La$_2$ZnSnO$_6$ (lanthanum zinc tin oxide) in R$\bar{3}$ by ML-DD-r²SCANH with spin-orbit coupling → predicted bandgap energy 5.77 eV
Al$_{0.6875}$Ga$_{0.3125}$P$_{0.25}$Sb$_{0.75}$–In$_{0.4375}$Al$_{0.1875}$Ga$_{0.375}$As heterointerface, (001) orientation, at the in-plane lattice constant of InP by ML-HSE06 with spin–orbit coupling (remark: this method failed a lab check) → valence band offset ΔE$_v$ (positive if lower in In$_{0.4375}$Al$_{0.1875}$Ga$_{0.375}$As) 0.39 eV
Ca$_5$In$_2$Sb$_2$P$_4$ in Pbam, (041) face by ML-RPBE → RPBE-calculated nitrogen adsorption energy ΔE_N* 0.56 eV
Sr$_4$Tb$_2$TaSbO$_{12}$ in Imm2 by ML-HSE06 hybrid DFT (remark: 4f levels left out) → predicted bandgap energy 5.13 eV
Sr$_3$Ru$_5$O$_{15}$(O$_2$) in P$\bar{1}$ by ML-r²SCAN+rVV10 → shear modulus of elasticity 32.3 GPa
Y$_3$Cu$_2$Si$_9$ (yttrium copper silicide) in Immm, (001) face by ML-r2SCAN meta-GGA → work function φ 4.27 eV
CaZnTaN$_3$ (calcium zinc tantalum nitride) in Cc by ML-HSE06 hybrid DFT (remark: without LO-TO splitting) → highest phonon wavenumber at q = 0 (without LO–TO splitting) 898 cm^-1
Cd(0001) on NaTaO3(010) (orthorhombic perovskite structure) by ML-r²SCAN+rVV10 (remark: this method failed a lab check) → work of separation 0.45 J m⁻²
Al$_4$AgSe$_3$ (aluminum silver selenide) in Cmmm by ML-r2SCAN meta-GGA → ω$_p$ 3.46 eV
GeNbZnSn in Pmmm by ML-r2SCAN meta-GGA → shear modulus of elasticity 39.7 GPa
F in the Ag matrix (T = 750 K) by ML-r2SCAN meta-GGA → ΔG$_{seg}$ at grain boundaries -0.59 eV
a-Zr$_{0.79}$Zn$_{0.21}$O$_{0.73}$N$_{0.7}$ by ML-r²SCAN+rVV10 (remark: a learned potential made the glass) → formation energy relative to the pure elements -2.36 eV/atom